Estimated by a model fitted to DFT

the cubic CoSi (100)/TiO2 (110) [P4_2/mnm] interface was studied in surrogate r²SCAN+rVV10 (remark: this method failed a lab check: work of separation), where its work of separation W_sep equals 1.21 J m⁻².
Within surrogate r²SCAN+rVV10, P6/mmm YB2(11-20) on P63mc MoN(10-10) is found to have a work of separation W_sep of 3.34 J m⁻².
Within surrogate r²SCAN+rVV10, the β′-NbRu (101)/brownmillerite Ba2In2O5 (100) interface (remark: this method failed a lab check: work of separation) is found to have a work of separation W_sep of 3.09 J m⁻².
the cubic La (110)/orthorhombic BaPd (010) interface was studied in surrogate r²SCAN+rVV10, where its work of separation W_sep equals 1.07 J m⁻².